ML-r2SCAN+rVV10 with HSE06 band edges gives cubic InSb(110) on a cubic FeSi(100) substrate a VBM of the film relative to the substrate of 0.36 eV.
ML-r2SCAN+rVV10 with HSE06 band edges gives tetragonal Li2CN2(101) on a tetragonal SnO2(100) substrate a VBM of the film relative to the substrate of 2.24 eV.
ML-r2SCAN+rVV10 with HSE06 band edges predicts that tetragonal AgLaOS(001) on an orthorhombic Ba2PdF6(100) substrate has a VBM of the film relative to the substrate of 2.47 eV.
ML-r2SCAN+rVV10 with HSE06 band edges predicts that cubic PbTiO3(100) on a tetragonal CuInSe2(110) substrate has a VBM of the film relative to the substrate of -1.54 eV.
ML-r2SCAN+rVV10 with HSE06 band edges predicts that hexagonal AlN(0001)A on a hexagonal TlInS2(0001) substrate has a VBM of the film relative to the substrate of -2.37 eV.
ML-r2SCAN+rVV10 with HSE06 band edges gives trigonal Se(10-10) on an orthorhombic SrCaSi(100) substrate a VBM of the film relative to the substrate of -0.41 eV.
ML-r2SCAN+rVV10 with HSE06 band edges gives P63/mmc BaNiO3(11-20) on F-43m SiC(110) a VBM of the film relative to the substrate of -1.60 eV.
ML-r2SCAN+rVV10 with HSE06 band edges gives cubic NaF(100) on a tetragonal In2S3(001) substrate a VBM of the film relative to the substrate of -3.50 eV.